Al6ZnCrIr3O4 (space group I-4)
functional: ML-r²SCAN+U
magnetisation: 0.049 T

CuPdMgS3 (space group P212121)
functional: ML-HSE06
estimated least direct gap with spin-orbit coupling: 1.17 eV